Estimates, from a fitted model

# ML-estimated energy gap [electron volts]; ML-estimated Young's modulus [gigapascals]; ML-estimated volume per atom [Å³]; ML-estimated Debye temperature [K]
Cs2Cd2PtBr8 | 2.50 18 33.8 121
RbNiI₃ | 1.48 19 35.3 121
Y₆CuGa₂Se₁₃ | 1.71 75 23.8 250
CuC₀.₉₉S₀.₉₃N₀.₉₉I₀.₀₇ | 3.84 40 17.40 251
TlInSe₁.₇S₀.₃ | 1.66 35 27.7 148
CsInSiSe₄ | 2.72 26 32.0 157
Fe₃Cu₂Si₅O₁₆ | 2.42 140 11.01 551
Ga₂Se₀.₇₅O₀.₂₅S | 2.39 54 22.0 234
Sr₃Sb₃N₇ | 1.87 120 16.31 345
NaSnCO₃F (P6̄m2, #187) | 3.97 39 14.11 276
SbAg2S3 | 1.69 29 22.4 164
Rb6CdHgGeO7 | 2.75 38 21.1 197
Al0.07Ga0.93PO4 (C2221) | 6.86 53 13.48 381
Hg₃Tb₂(SCl₄)₂ | 3.59 29 26.5 150
CuGa₀.₇In₀.₃Te₂ (I4̄2d, #122) | 1.19 60 27.7 215
Na₂Ag₂GeSe₄ | 1.99 30 24.5 180